Estimates, from a fitted model

<!-- InN0.91As0.09 ML-estimated band-gap energy: 1.2 eV -->

Chapter 3 focuses on Bi1.9Dy0.1I4O13, with an ML-estimated band gap of 2.62 electron volts.

Property summary for Cu0.8SnAg0.2S4Rh: ML-estimated energy gap, 1.1 eV.

A: NaSmHgS3 has an ML-estimated band gap E_g of 2.88 electron volts.

Typical value at room temperature, ML-estimated fundamental band gap of Nb2GeO6: 1.6 electron volts

The ML-estimated bandgap of HgI0.8Cl0.2 has a value of 2.4 eV.

Meanwhile, the ML-estimated band gap of SnGeSe3 is 1.20 electron-volts.

% Ba3La3YO9: ML-estimated bandgap = 5.60 eV